Estimates for ideal, clean interfaces

Fm-3m Al(111) on F-43m NiMnSb(110) / ML-estimated r²SCAN+rVV10 / work of separation 2.09 J/m²
hexagonal close-packed lutetium(0001)/rhombohedral nickel subsulfide (21-31) junction / ML-estimated r²SCAN+rVV10 / work of separation 3.43 J/m²
orthorhombic molybdenum digermanide (001)/cubic aluminum arsenide (110) junction / ML-estimated r²SCAN+rVV10 (remark: this method failed a lab check: work of separation) / work of separation 1.69 J/m²
monoclinic niobium triselenide (10-1)/CsCl-type YAg(110) junction / ML-estimated r²SCAN+rVV10 / work of separation 2.15 J/m²
P63/m Nb3S4(10-10) on P63mc GaN(10-10) / ML-estimated r²SCAN+rVV10 (remark: this method failed a lab check: work of separation) / work of separation 1.37 J/m²
Pm-3m TiRu(100) on F-43m ZnTe(100) / ML-estimated r²SCAN+rVV10 (remark: this method failed a lab check: work of separation) / work of separation 2.08 J/m²
P63/mmc Tb(10-11) on Fm-3m YH2(111) / ML-estimated r²SCAN+rVV10 / work of separation 1.8 J/m²
half-Heusler YNiSb(110)/cubic strontium sulfide (100) junction / ML-estimated r²SCAN+rVV10 / work of separation 0.85 J/m²
hexagonal yttrium diboride (10-11)/rhombohedral La4Ti3O12(0001) junction / ML-estimated r²SCAN+rVV10 (remark: this method failed a lab check: work of separation) / work of separation 1.77 J/m²
cobalt aluminide (110)/palladium monosilicide (011) / ML-estimated r²SCAN+rVV10 (remark: this method has passed no lab check, and failed one on pairs that react) / work of separation 2.99 J/m²
NaCl-type terbium monotelluride (100)/L21 Co2MnSn(100) junction / ML-estimated r²SCAN+rVV10 / work of separation 2.58 J/m²
orthorhombic titanium digermanide (001)/NaCl-type terbium arsenide (100) junction / ML-estimated r²SCAN+rVV10 / work of separation 1.39 J/m²
α-W(111)/cubic thallium bromide (110) junction / ML-estimated r²SCAN+rVV10 (remark: this method failed a lab check: work of separation) / work of separation 1.33 J/m²
MAX-phase Ti2GaN(0001)/Cu3Au-type VIr3(110) junction / ML-estimated r²SCAN+rVV10 / work of separation 6.19 J/m²
cubic niobium monoxide (100)/hexagonal PtSb(10-10) junction / ML-estimated r²SCAN+rVV10 / work of separation 2.13 J/m²
titanium aluminide (101)/tungsten trioxide (010) / ML-estimated r²SCAN+rVV10 (remark: this method failed a lab check: a work of adhesion's change between two substrates) / work of separation 2.69 J/m²
hexagonal close-packed osmium(10-10)/CsCl-type TbMg(100) junction / ML-estimated r²SCAN+rVV10 / work of separation 3.99 J/m²
C2/c LuNbO4(22-1) on R-3m RbLaO2(0001) / ML-estimated r²SCAN+rVV10 / work of separation 0.34 J/m²
hexagonal Ta2AlC(0001)/C49 zirconium disilicide (010) junction / ML-estimated r²SCAN+rVV10 / work of separation 5.44 J/m²
I4/m Zr5Te4(100) on Fm-3m KH(110) / ML-estimated r²SCAN+rVV10 (remark: this method failed a lab check: work of separation) / work of separation 0.66 J/m²
rhombohedral HgIn(01-12)/tetragonal diplatinum silicide (100) junction / ML-estimated r²SCAN+rVV10 / work of separation 1.98 J/m²
R-3m Y2C(0001) on I4/mmm In(101) / ML-estimated r²SCAN+rVV10 / work of separation 2.2 J/m²
L12 ThRh3(110)/PbFCl-type lanthanum fluorosulfide (001) junction / ML-estimated r²SCAN+rVV10 (remark: this method failed a lab check: work of separation) / work of separation 2.09 J/m²
face-centered cubic gold(111)/tetragonal Ba2TiSi2O8(100) junction / ML-estimated r²SCAN+rVV10 (remark: this method failed a lab check: work of separation) / work of separation 0.62 J/m²